Values estimated by a neural network for materials that may not exist (not calculations).

ML-r²SCAN predicts that NaCaAlH$_{6}$ in No. 216 has a mean atomic volume of 10.6 A^3/atom.